All results below come from a machine-learned surrogate that estimates what the named method would give; none is a calculation or measurement. Some random noise has been added.

The short answer is that the ML-estimated HSE06 association energy (energy released on pairing, with all species neutral) for As substituting for Si and substitutional Mn on the Si site on neighbouring sites in silicon is 1.7 eV.
If you need the interstitial trapping energy for one Ag atom in an interstitial position held at a vacancy decorated with three Be on adjacent substitutional sites in Si (remark: all defects neutral), ML-estimated HSE06 gives 3.39 eV.
For reference, the ML-estimated HSE06 pairwise binding energy for substitutional In on the Si site directly beside a single Re atom replacing Si in silicon (remark: all defects neutral) is -0.3 eV.
For the association energy (energy released on pairing, with all species neutral) of the 1NN complex of the Ga-on-Ge substitution with one Fe atom in an interstitial position in SiGe (F-43m), ML-estimated HSE06 yields 1.64 eV.
According to ML-estimated HSE06, the pair binding energy (energy of the isolated neutral defects minus that of the neutral pair) for the nearest-neighbour pair of Nb at a site normally held by Si and the Nb_Ge substitutional defect in SiGe, ordered as zinc blende (the real alloy is random) equals 1.3 eV.
For the dopant-decorated vacancy SnSi2V in Ge (remark: all defects neutral), the overall binding energy at the ML-estimated HSE06 level of theory is about 1.2 eV.
For the sequential binding energy (energy with which the preformed neutral cluster holds one further neutral interstitial) of an extra Ag atom between lattice sites trapped by a cluster of one As substituted next to a vacancy in Ge, ML-estimated HSE06 yields 3.66 eV.
If you need the trapping energy (energy released when the neutral cluster binds one more neutral interstitial) for S at an interstitial site attached to a monovacancy with two Ga substituted in its first shell in Ge (Fd-3m), ML-estimated HSE06 gives about 4.6 eV.
In the case of a complex of one vacancy and one N and two Bi on adjoining lattice sites in germanium, the total binding energy (neutral cluster relative to all its separate neutral parts, positive if bound) from ML-estimated HSE06 is 5.3 eV.
For a system consisting of the nearest-neighbour pair of substitutional Ga on the Ge site and substitutional Cu on the Si site in SiGe, the ML-estimated HSE06 defect binding energy (pair and separate parts all uncharged, positive means bound) is about 0.6 eV.
